ML-r2SCAN+rVV10 with HSE06 band edges gives MgO(100) [Fm$\bar{3}$m] deposited on ZrO$_2$(100) [P4$_2$/nmc] a valence band offset (film relative to the substrate) of 0.30 eV.

ML-HSE06 predicts that tetragonal GaFe$_2$CuTe$_4$ (I$\bar{4}$2m, No. 121) has a clamped-ion dielectric permittivity ε(∞) of 8.9.

ML-r2SCAN+rVV10 predicts that CuAu(101) on Ti-ended Ti3AlC2(0001) (312 MAX structure) (remark: this method failed a lab check) has an ideal work of separation of 4.18 J m-2.

ML-r²SCAN predicts that an amorphous SiO$_2$/HfO$_2$ gate stack with 75% Nd–25% Ta oxide dipole layer (remark: a learned potential made the glass; this method failed a lab check; the HfO2 is largely crystalline) has a shift in threshold voltage of -0.426 V.

ML-RPBE gives an orthorhombic Mn$_5$ON$_4$(114) slab (Immm, No. 71) a RPBE ΔE$_{ads}$(*O) of 0.88 eV.

ML-r²SCAN predicts that a largely disordered Tl$_3$Ta electrode on amorphous HfO$_2$, interfacial oxygen 4.5 nm⁻² (remark: a learned potential made the glass; this method failed a lab check) has an effective work function (EWF) of 4.39 eV.

ML-r2SCAN+rVV10 with HSE06 band edges gives Al(001) on In2O3(0001) (corundum structure) an electron barrier height of -0.74 eV.

ML-GGA-PBEsol gives the (01-12) surface of Zr3O (R-3c) a vacuum work function of 3.26 eV.

ML-HSE06 gives the $\mathrm{Sb_{i}}$ defect in tetragonal Ga$_4$InAlSb$_6$ (I$\bar{4}$m2, No. 119) (remark: further charges may be stable) a (0/-) CTL above the VBM of 0.61 eV.

ML-r²SCAN predicts that orthorhombic Al$_4$Pt$_4$Y$_3$ (Immm, No. 71) has an estimated band-gap energy of 0.00 eV.

ML-r²SCAN predicts that orthorhombic HgFe$_3$AlLiP$_{14}$ (Ima2, No. 46) has a shear modulus of 93 GPa.

ML-r²SCAN gives the (010) surface of Cs2CoGeS4 (Pmn21) a r2SCAN-calculated oxygen adsorption energy ΔE_O of 1.77 eV.

ML-r2SCAN+rVV10 predicts that triclinic B$_9$H$_{16}$GaNaO$_9$ (P$\bar{1}$, No. 2) has a shear modulus of 7.4 GPa.

an ML model of the study of adsorption in HSE06 (starting from r2SCAN's structures) gives a rhombohedral Ta$_2$Zr$_5$N$_3$(01$\bar{1}$8) slab (R$\bar{3}$m, No. 166) an adsorption energy E$_{ads}$ of H$_2$O calculated with the HSE06 hybrid functional of -1.17 eV.

ML-r²SCAN gives a-Si–Al–Ta–O (23.6 at.% Si, 7.9 at.% Al, 2.7 at.% Ta and 65.8 at.% O) (remark: a learned potential made the glass) an energy of formation (E$_{form}$) of -2.94 eV/atom.

ML-r²SCAN predicts that monoclinic Sc$_3$Mg$_2$La$_3$Ge$_8$ (C2/c, No. 15) has an incompressibility of 74 GPa.

ML-GGA-PBEsol gives Zr2ThN (R-3m) a room-temperature resistivity of 40.5 μΩ·cm.

ML-r²SCAN gives monoclinic WTi$_5$O$_{13}$ (Cc, No. 9) an enthalpy of formation of -3.08 eV/atom.

ML-r2SCAN+rVV10 with HSE06 band edges predicts that MoO$_2$(100) [P4$_2$/mnm] on top of AlInN$_2$(010) [Pmc2$_1$] [wurtzite (10-10)] (remark: this method failed a lab check) has an electron barrier height of 0.94 eV.

ML-r²SCAN predicts that a neutral Rh vacancy in ZrRhBi (F-43m) (Rh-rich) has a formation energy E$_f$ of 2.61 eV.

ML-r²SCAN predicts that an orthorhombic MgWO$_4$·H$_2$O(101) slab (Pnma, No. 62) (from the bulk band edges) has a valence band maximum below the vacuum level of 7.84 eV.

ML-HSE06 predicts that the $\mathrm{V_{O}}$ defect in triclinic MoCu$_2$O$_4$ (P$\bar{1}$, No. 2) (remark: further charges may be stable) has a (+/0) CTL above the VBM of 1.13 eV.

ML-r2SCAN+rVV10 gives a cubic Mn$_3$BaS$_4$(100) slab (Pa$\bar{3}$, No. 205) (from the bulk band edges) a valence band maximum below the vacuum level of 4.98 eV.

ML-r²SCAN gives hexagonal GaFeAc$_3$S$_7$ (P6$_3$, No. 173) (300 K) an isotopically pure lattice thermal conductivity of 0.83 W/(m K).